# Surrogate-model predictions for real and hypothetical materials (not calculations)

compound; symmetry; system; method; defect formation enthalpy ΔH_f [eV]
Tb3Au2In3; #189; neutral Au vacancy, gold chemical potential at its upper limit; ML-r²SCAN; 1.83
InTeO4; P21/c; neutral O vacancy, O-rich; ML-r²SCAN; 1.80
La2Ni2O5; C2/c; neutral La vacancy, La-rich; ML-r2SCAN+U; 10.73
vanadium sesquisulfide (V2S3); #12; neutral vanadium vacancy, vanadium chemical potential at its upper limit; ML-r2SCAN+rVV10; 3.71
CdBe3Te4; #121; neutral Cd vacancy, cadmium chemical potential at its upper limit; ML-r2SCAN+rVV10; 2.41
LiMgPO4; Pnma; neutral P vacancy, P-rich; ML-r²SCAN; 13.03
PdHf; Pnma; neutral Hf vacancy, Hf-rich; ML-r²SCAN; 2.73
Ti2InN; #194; neutral In vacancy, indium chemical potential at its upper limit; ML-r²SCAN; 2.17
LiNiTi2Te6; P21/c; neutral Te vacancy, Te-rich; ML-r2SCAN+U; 0.87
CsScThBTe2; #156; neutral Th vacancy, thorium chemical potential at its upper limit; ML-r²SCAN; 3.10
Sr5Os3H16; #160; neutral Os vacancy, osmium chemical potential at its upper limit; ML-r²SCAN; 1.13
SrAlZr5O2N7; #1; neutral N vacancy, nitrogen chemical potential at its upper limit; ML-r²SCAN; 3.44
Fe2ZnMoO6; #2; neutral Fe vacancy, iron chemical potential at its upper limit; ML-r2SCAN+U; 1.91
Ba7Mn2Sb2P4; #164; neutral Ba vacancy, barium chemical potential at its upper limit; ML-r2SCAN+rVV10; 3.29
Li9CaMg3; #12; neutral Ca vacancy, calcium chemical potential at its upper limit; ML-r²SCAN; 1.44
Ba13Ta16O48; #187; neutral O vacancy, oxygen chemical potential at its upper limit; ML-r²SCAN; 6.10